Learned estimates of DFT results for known or invented materials (not simulated directly):

## cubic Ag3Al2F9 [F-43m]
ML-r²SCAN results
hole mass: 22.3 m_e

## Ga2O3-Bi2O3 glass (31 mol% Bi2O3, balance Ga2O3)
ML-r²SCAN results
remark: a learned potential made the glass
static dielectric constant: 15.9

## NbMo2Si6 [C222], (201) surface
ML-r²SCAN results
work function: 4.43 eV

## film of Hf (0001) on MnP-structured NiSi (011)
ML-r2SCAN+rVV10 results
remark: this method failed a lab check
work of separation: 4.04 J/m²

## 1L WS2 covered by a-Al2Ti2O7
ML-r2SCAN with hybrid band edges results
remark: a learned potential made the glass; this method failed a lab check
electron barrier: 0.58 eV

## monoclinic GaGeMn4 [P2/m], V(Ga)^0 center, Ga-rich
ML-r²SCAN results
defect formation energy: 1.64 eV

## amorphous Ta51Si37Mg12 oxynitride with 22% N
an ML model of a learned potential results
density: 5.41 g/cm³

## Fm-3m Au(100) on Fd-3m LaMg2(100)
ML-r2SCAN+rVV10 results
remark: this method failed a lab check
work of separation: 3.07 J/m²

## Nd2SiIr4O13 [Immm]
ML-HSE results
energy of formation: -1.77 eV/atom

## Ta2O5-SnO2 glass (molar ratio 62.6:37.4)
ML-r²SCAN results
remark: a learned potential made the glass
static dielectric constant: 17.3

## triclinic AuNpO8P2 [P-1]
ML-r²SCAN results
electronic permittivity: 4.06

## Si0.73Sr0.21Al0.06O0.72N0.69 glass
ML-r²SCAN results
remark: a learned potential made the glass
static dielectric constant: 8.7

## monoclinic CaPRbS4 [P21/m], (100) face
ML-r²SCAN results
surface energy: 0.18 J/m2

## Tl (0001)/1L WSSe (S side down) junction
ML-r2SCAN+rVV10 with HSE06 band edges results
remark: this method failed a lab check
electron barrier: 0.21 eV

## monoclinic titanium pyroarsenate [P21], (100) face, from the bulk band edges
ML-HSE results
ionization energy: 10.73 eV

## tetragonal Al5Au3Sc2 [P4/nmm]
ML-r²SCAN results
phonon-limited resistivity at 300 K: 26.2 μΩ cm

## triclinic BCo4Er [P1]
ML-r²SCAN results
shear modulus: 72 GPa

## BiCu4O4 [I4/mmm]
ML-r2SCAN+rVV10 results
energy of formation: -0.69 eV/atom

## ZrO2-MgO-SnO2-Ga2O3 glass (molar ratio 36.6:34.6:24.1:4.7)
ML-r2SCAN+rVV10 results
remark: a learned potential made the glass
Young's modulus: 130 GPa

## tetragonal Cu2ZnGeSe4 (001) covered by cubic LiI (100)
ML-r2SCAN+rVV10 with HSE06 band edges results
valence offset (film less substrate): -1.55 eV

## film of RuAl (110) on TaN-terminated ε-Fe2N-structured Ta2N (11−21)
ML-r2SCAN+rVV10 results
remark: this method failed a lab check
work of separation: 4.37 J/m²

## monoclinic In2O5V [C2/c], V/In site exchange, charge: 0
ML-r2SCAN+U results
energy to exchange two nearby atoms: 0.96 eV

## monoclinic As4Ba3CuLa [P21/m], V(La) center
ML-r2SCAN+rVV10 with HSE06 band edges results
remark: further charges may be stable
transition level above valence band (0/-1): 0.12 eV

## hexagonal Mo12P7 [P-6], (10-11) face
ML-r2SCAN+rVV10 results
work function: 4.47 eV

## orthorhombic AsCCa6N4P3 [Pma2]
ML-r2SCAN+rVV10 results
mean electron mass: 0.64 m_e

## hexagonal Ag2Au15Ge5Sr2 [P-62m]
ML-r²SCAN results
bulk modulus: 100 GPa

## amorphous Sn53Ba21Sb17Hf9 oxide
ML-r2SCAN+rVV10 results
remark: a learned potential made the glass
density: 6.27 g/cm³

## tetragonal ordered MgTe0.5Se0.5 [I-42d]
ML-r2SCAN+rVV10 results
shear modulus: 14.8 GPa

## β-Ga0.75Al1.25O3–β-Al0.25In0.25Ga1.5O3 heterointerface on a (010) β-AlGaO3 substrate
an ML model of a dielectric-dependent hybrid + SOC results
remark: this method failed a lab check
hole barrier from the first layer into the second: -0.13 eV

## Ni [P63/mmc], (10-10) surface
ML-r2SCAN+rVV10 results
work function: 4.88 eV

## triclinic BaMgSe6Sn2 [P-1]
ML-r²SCAN results
hole mass: 1.08 m_e

## amorphous Si56Sr44 oxide
ML-r²SCAN results
remark: a learned potential made the glass
formation energy: -3.13 eV/atom